# Surrogate-model predictions for real and hypothetical materials (not simulated directly)

ML-r2SCAN predicts that K2USeO7 (Ama2) has a longitudinal sound speed of 4.20 km/s.